Approximate values: calculated results with some random noise added.

In the approximate r2SCAN description of a pair made of Sr replacing Hf and a vacancy on the O sublattice in baddeleyite-type HfO<sub>2</sub>, the (1-/0) acceptor level above the valence band is about 3.79 eV.
Approximate HSE06 puts the (1+/2+) double donor level above the valence band for a pair made of Al replacing Ti and a vacancy on the O sublattice in rutile (TiO<sub>2</sub>) (remark: sensitive to the host's soft mode) at 0.4 eV.
Going by approximate PBE0, the (1-/1+) transition level above the valence band for Zr on In's site next to interstitial O in bixbyite In2O3 (Ia-3) should be about 2.30 eV.
The approximate r2SCAN number for the (2+/3+) triple donor level above the valence band of a pair made of Si replacing In and a vacancy on the P sublattice in indium phosphide (InP) is about -0.2 eV.
Approximate HSE06 puts the (2-/1-) double acceptor level above the valence band for a pair made of La replacing Al and a vacancy on the O sublattice in α-Al<sub>2</sub>O<sub>3</sub> (No. 167) at 7.87 eV.
This section concerns a pair made of Sr replacing Hf and Y replacing Hf in o-HfO<sub>2</sub> (No. 29), whose (1-/0) acceptor level above the valence band in approximate r2SCAN is 0.54 eV.
For C replacing La in hexagonal La<sub>2</sub>O<sub>3</sub> (No. 164) (remark: C_La(-3) can rearrange into a lower defect; C_La can rearrange into a lower defect; the host may rearrange around C_La(-4); the host may rearrange around C_La(-3)), approximate HSE06 gives the (4-/3-) transition level above the valence band as 4.1 eV.
For reference, the approximate r2SCAN (2-/0) transition level above the valence band for Sr replacing Hf in ferroelectric orthorhombic HfO<sub>2</sub> is 0.41 eV.
As for a pair made of Mg replacing Ga and O replacing P in gallium phosphide (GaP), the (2-/1-) double acceptor level above the valence band with approximate HSE06 comes out at about 2.49 eV.
The (2+/3+) triple donor level above the valence band that approximate HSE06 assigns to a pair made of an As antisite on the Ga site and Si replacing Ga in gallium arsenide (GaAs) is about 0.3 eV.
Going by approximate PBE0, the (1+/2+) double donor level above the valence band for Hf on Al's site next to Hf on Al's site in θ-Al2O3 (C2/m) should be about 5.27 eV.
For the (3-/1-) transition level above the valence band of a pair made of La replacing Zr and a vacancy on the O sublattice in ordered Hf<sub>0.5</sub>Zr<sub>0.5</sub>O<sub>2</sub> (No. 7, an ordered alloy), approximate HSE06 yields 5.7 eV.
As for an aluminum–nitrogen divacancy in aluminum nitride (AlN), the (1-/0) acceptor level above the valence band with approximate HSE06 comes out at about 2.3 eV.
With the approximate r2SCAN functional, the (0/1+) donor level above the valence band for a Zn antisite on the Ga site in indium gallium zinc oxide (InGaZnO<sub>4</sub>) (No. 10, an ordered alloy) works out to -0.08 eV.
[approximate r2SCAN] The (1-/0) acceptor level above the valence band for a pair made of Cl replacing C and Ti replacing Si in 4H-SiC is 2.8 eV.
